Approximate values from a learned model for possibly hypothetical materials:

We ran an ML model of a learned potential on amorphous Si17Sb8Se75 and found that its ρ is 3.83 g/cm3. When amorphous Si0.5Mg0.3Y0.2O1.438N0.108 is calculated with an ML model of a learned potential, the ρ is 3.23 g/cm3. When amorphous (SiO2)0.758(Sc2O3)0.242 is calculated with an ML model of a learned potential, the ρ is 2.73 g/cm3. When amorphous Si66Ta34 oxynitride with 11% N is calculated with an ML model of a learned potential, the ρ is 3.99 g/cm3. When amorphous Ge12Si10Sb6Te72 is calculated with an ML model of a learned potential, the ρ is 5.16 g/cm3. We ran an ML model of a learned potential on amorphous Ge72Si21As7 and found that its ρ is 4.60 g/cm3. When amorphous Ti0.68Si0.18Y0.1Sc0.04O1.219N0.474 is calculated with an ML model of a learned potential, the ρ is 4.26 g/cm3. We ran an ML model of a learned potential on amorphous As43Te7S50 and found that its ρ is 3.38 g/cm3. We ran an ML model of a learned potential on amorphous Bi53Ge2Sb38S7 and found that its ρ is 5.89 g/cm3. We ran an ML model of a learned potential on amorphous Ta13Ge15As18Te54 and found that its ρ is 5.43 g/cm3. We ran an ML model of a learned potential on amorphous As61Y39 oxynitride with 16% N and found that its ρ is 4.59 g/cm3. We ran an ML model of a learned potential on amorphous (GeO2)0.581(SrO)0.302(La2O3)0.117 and found that its ρ is 4.52 g/cm3. We ran an ML model of a learned potential on amorphous (MgO)0.625(Al2O3)0.136(SiO2)0.239 and found that its ρ is 2.80 g/cm3. When amorphous Si4Sb8S88 is calculated with an ML model of a learned potential, the ρ is 2.32 g/cm3. When amorphous Al52Si48 oxynitride with 23% N is calculated with an ML model of a learned potential, the ρ is 2.74 g/cm3. When amorphous Ga24S58Te18 is calculated with an ML model of a learned potential, the ρ is 3.66 g/cm3. We ran an ML model of a learned potential on amorphous La0.72Si0.28O1.193N0.298 and found that its ρ is 5.48 g/cm3. When amorphous Si52Sc25Al23 oxide is calculated with an ML model of a learned potential, the ρ is 2.67 g/cm3. When amorphous (Al2O3)0.418(SiO2)0.397(SrO)0.184 is calculated with an ML model of a learned potential, the ρ is 2.91 g/cm3. When amorphous Si0.35B0.29Sc0.27Ti0.09O1.086N0.422 is calculated with an ML model of a learned potential, the ρ is 2.96 g/cm3. When amorphous Sr0.54Si0.26Sc0.2O0.738N0.415 is calculated with an ML model of a learned potential, the ρ is 3.96 g/cm3. When amorphous Ta0.89Sr0.11O1.241N0.729 is calculated with an ML model of a learned potential, the ρ is 6.09 g/cm3. We ran an ML model of a learned potential on amorphous (SiO2)0.591(MgO)0.333(Al2O3)0.075 and found that its ρ is 2.50 g/cm3. We ran an ML model of a learned potential on amorphous As62Ti21Al17 oxide and found that its ρ is 3.50 g/cm3.